Machine-learning estimates, not calculations

β-Ga$_2$O$_3$, B interstitial migration, 1+ charge state by estimated r2SCAN => migration barrier 1.27 eV
Al2O3 (R-3c), As migration by the interstitial mechanism, corundum, charge 0 by surrogate r2SCAN => migration barrier 1.58 eV
bulk 2H-MoS$_2$, Ta interstitial migration, 2+ charge state by ML-r2SCAN => migration barrier 1.52 eV
zinc-blende GaAs, Ta interstitial migration, 3+ charge state by estimated HSE06 => migration barrier 1.87 eV
cuprite Cu$_2$O, Co interstitial migration, 2+ charge state by surrogate HSE06 => migration barrier 0.56 eV
zinc-blende CdTe, Mn interstitial migration, 1+ charge state by estimated r2SCAN => migration barrier 0.43 eV
ZrO2 (P21/c), Mo migration by the interstitial mechanism, monoclinic, charge 0 by surrogate r2SCAN => migration barrier 2.53 eV
TiO2 (I41/amd), H migration by the interstitial mechanism, anatase, charge -1 by ML-HSE06 => migration barrier 0.64 eV
α-quartz SiO$_2$, H interstitial migration, 1- charge state by estimated r2SCAN => migration barrier 0.83 eV
zinc-blende ZnTe, vacancy-mediated Fe diffusion on the Zn sublattice, 1+ charge state by ML-estimated r2SCAN => migration barrier 1.55 eV
diamond-cubic Ge, P interstitial migration, 1- charge state by surrogate HSE06 => migration barrier 0.69 eV
zinc-blende InP, vacancy-mediated Te diffusion on the P sublattice, 2- charge state by ML-estimated HSE06 => migration barrier 2.76 eV
tetragonal SnO, H interstitial migration, 1- charge state by surrogate r2SCAN => migration barrier 0.51 eV
rock-salt ZrN, vacancy-mediated La diffusion on the N sublattice by surrogate r2SCAN => migration barrier 3.97 eV
polar orthorhombic HfO$_2$, P interstitial migration, 3+ charge state by ML-r2SCAN => migration barrier 1.41 eV
bixbyite Sc$_2$O$_3$, vacancy-mediated S diffusion on the O sublattice, 2- charge state by estimated r2SCAN => migration barrier 3.36 eV